Machine-learning estimates, not calculations

Task: estimate the estimated HSE06 result for the W_B–Be_B center in h-BN (space group No. 194).
Answer: E_b (Be_B⁻¹ + W_B⁺¹ → (Be_B–W_B)⁰, positive means attraction) 1.23 eV

Q: What does estimated HSE06 give for the O_i–Be_Ti center in anatase TiO2 (space group No. 141)?
A: The E_b (Be_Ti⁻² + O_i⁺¹ → (Be_Ti–O_i)⁻¹, positive means attraction) is 1.09 eV.

Q: What does surrogate HSE06 give for the Si_Sn–Na_Sn center in rutile SnO2 (remark: shallow levels aren't counted)?
A: The (−1/0) thermodynamic transition level above the valence band edge is 0.96 eV.

Task: estimate the estimated HSE06 result for the Sr_La–Mo_La center in A-type La2O3.
Answer: E_b (Mo_La⁺² + Sr_La⁻¹ → (Mo_La–Sr_La)⁺¹, positive means attraction) 0.41 eV

Task: estimate the surrogate HSE06 result for the Ge_Al–Fe_Al center in alpha-Al2O3.
Answer: E_b (Fe_Al⁻² + Ge_Al⁻² → (Fe_Al–Ge_Al)⁻⁴, positive means attraction) -0.55 eV

Q: What does ML-predicted HSE06 give for the Pt_C–O_C center in 3C-SiC?
A: The E_b (Fermi level in the middle of the gap, positive means attraction) is 0.63 eV.

Task: estimate the estimated HSE06 result for F on N's site next to Nb on Ga's site in wurtzite GaN (space group P63mc) (remark: shallow levels aren't counted).
Answer: (+2/+3) thermodynamic transition level above the valence band edge 1.29 eV

Q: What does ML-estimated HSE06 give for the V_N–Te_N center in 2H-AlN (remark: shallow levels aren't counted)?
A: The (+3/+4) thermodynamic transition level above the valence band edge is 0.4 eV.

Q: What does ML-HSE06 give for the Co_i–Sr_Si center in c-Si (remark: shallow levels aren't counted)?
A: The (0/+1) thermodynamic transition level above the valence band edge is 0.59 eV.

Q: What does estimated HSE06 give for Ti on Hf's site next to interstitial Ni in monoclinic HfO2 (space group P21/c)?
A: The E_b (neutral defects, positive means attraction) is 0.58 eV.

Q: What does ML-HSE06 give for Pd hopping between interstitial positions in zincblende BAs (neutral charge state)?
A: The migration barrier is 1.23 eV.

Task: estimate the ML-estimated HSE06 result for the S_O–Mo_Zr center in monoclinic ZrO2 (remark: shallow levels aren't counted).
Answer: (0/+1) thermodynamic transition level above the valence band edge 3.16 eV